Surrogate-model predictions for real and hypothetical materials (not simulated directly)

ML-DFT (r2SCAN) gives Bi₂HoO₂ in I4/mmm an intraband plasma frequency of 5.69 eV.

ML-DFT (r2SCAN) predicts that Zr2Zn2GeMo3 in I4/mcm has an intraband plasma frequency of 2.66 eV.

ML-DFT (r2SCAN) gives CaIr₂Zn₅ in Immm an intraband plasma frequency of 4.63 eV.

ML-DFT (r2SCAN) predicts that Co₃Ga₃Ge in P321 has an intraband plasma frequency of 2.75 eV.

ML-DFT (r2SCAN) gives WSiGa₃ in Imma an intraband plasma frequency of 3.68 eV.

ML-DFT (r2SCAN) predicts that Ca₃Cu₂Si₇ in R3̄m has an intraband plasma frequency of 3.71 eV.

ML-DFT (r2SCAN) predicts that MgIr in R-3m has an intraband plasma frequency of 5.16 eV.

ML-DFT (r2SCAN) predicts that CaPd₂Zn₉ in I4₁/amd has an intraband plasma frequency of 3.99 eV.

ML-DFT (r2SCAN) gives Ba₂Au₅Ga in I4mm an intraband plasma frequency of 3.48 eV.

ML-DFT (r2SCAN) predicts that Hf₃Ti₂₁O₁₆ in R3̄m has a r2SCAN plasma frequency of 1.83 eV.

ML-DFT (r2SCAN) predicts that Ga₁₄Cu₄₃TePd₁₂ in Pm has an intraband plasma frequency of 4.54 eV.

ML-DFT (r2SCAN) gives Sr3La3Zr6Mn4Ir12N4 in P1 an intraband plasma frequency of 1.61 eV.